## C5H12AlN in Cmcm
ML-r²SCAN+rVV10 results
conduction-band effective mass: 1.3 m0

## CaHfO3/LaAl0.5Ga0.5O3 heterojunction, (001) orientation, at the in-plane lattice constant of Sr0.5Pb0.5TiO3
an ML model of a dielectric-dependent hybrid+SOC results
remark: this method failed a lab check
valence band offset ΔEv (positive if lower in the second layer): -0.4 eV

## In0.6875Ga0.3125As0.875Sb0.125/GaAsSb (Sb fraction 0.6875) heterojunction, (001) orientation, at the in-plane lattice constant of Zn0.0625Cd0.9375S
ML-HSE06+SOC results
remark: this method failed a lab check
valence band offset ΔEv (positive if lower in the second layer): -0.4 eV

## P in R-3m, dilute solid solution of zirconium
ML-r²SCAN+rVV10 results
impurity solution energy relative to its pure element: -1.0 eV